Surrogate-model predictions

monoclinic HfO2, Ni_Hf-Y_Hf pair by ML-HSE06 → binding energy associated with Ni_Hf(0) + Y_Hf(-1) → Ni_Hf–Y_Hf(-1) 0.32 eV
4H-SiC (P63mc), As on Si's site next to S on C's site by ML-predicted HSE06 → binding energy of the complex formed via As_Si(+1) + S_C(+2) → As_Si–S_C(+3) -1.49 eV
bixbyite In2O3 (Ia-3), nearest-neighbor pair of a Li interstitial and Li in place of one In atom by surrogate HSE06 → binding energy evaluated at the conduction band's bottom 1.53 eV
alpha-quartz SiO2 (P3221), nearest-neighbor pair of a F_O substitution and an As_O substitution by surrogate HSE06 → pair binding energy at total charge +1 0.92 eV
monoclinic ZrO2 (P21/c), nearest-neighbor pair of Si replacing a Zr atom and I on the O site by ML-estimated HSE06 → binding energy with pair and constituents neutral 1.64 eV
wurtzite GaN, Mo on Ga's site next to interstitial Be by ML-HSE06 → binding energy of the +1 complex 1.03 eV
diamond, bismuth substituting for carbon paired with substitutional gallium on the carbon sublattice by ML-HSE06 → Fermi-level-dependent binding energy at the valence band's top 2.37 eV
β-Ga2O3, 1NN complex of one C atom in place of a host O atom with the Fe_i defect by ML-HSE06 → complex binding energy for total charge +1 0.5 eV
germanium, B-on-Ge substitution and an interstitial K atom on neighbouring sites by ML-predicted HSE06 → E_B (neutral) 1.04 eV
wurtzite AlN (P63mc), Si_Al-C_i complex by ML-HSE06 → binding energy of the pair in charge state +1 0.48 eV
InGaZnO4 (P2/m), Ge at a site normally held by Zn with substitutional In on the O site as its nearest neighbour, an ordered alloy by ML-HSE06 → neutral binding energy 2.26 eV
HfZrO4 (Pc), Li atom occupying a Zr site next to Mg in place of one Zr atom, an ordered alloy by ML-HSE06 → fixed-charge binding energy for Li_Zr(0) + Mg_Zr(0) → Li_Zr–Mg_Zr(0) 1.54 eV
rhombohedral LaAlO3 (R-3c), complex of substitutional Sc on the Al sublattice and a missing La atom by ML-HSE06 → binding energy of the neutral pair 0.53 eV
alpha-Al2O3 (R-3c), first-neighbour pair formed by an extra O atom between lattice sites and the Te_O substitutional defect by surrogate HSE06 → charge-conserving binding energy for Te_O(+2) + O_i(+1) → Te_O–O_i(+3) 1.59 eV
wurtzite ZnO, Cl on O's site next to In on Zn's site by estimated HSE06 → binding energy (positive if they attract) (Fermi level at the conduction band's bottom) -0.79 eV
β-Si3N4, Sn substituting for Si immediately neighbouring the Ti_Si substitutional defect by surrogate HSE06 → binding energy (positive if they attract) (Sn_Si(0) + Ti_Si(-1) → Sn_Si–Ti_Si(-1)) 0.01 eV
In0.5Ga0.5As, with In and Ga in alternate (001) planes (the real alloy is mostly random), 1NN complex of the Zr-on-In substitution with In occupying one As site by surrogate HSE06 → stabilization energy of the pair in In_As(0) + Zr_In(+1) → In_As–Zr_In(+1) 0.37 eV